Machine-learning estimates for materials that may not exist (not simulated directly):

Calculations on amorphous Mg52Ta29Al19 oxide with ML-hybrid DFT (HSE06) (remark: a learned potential made the glass) yield an estimated band gap E$_{g}$ including band-tail states of 5.04 eV.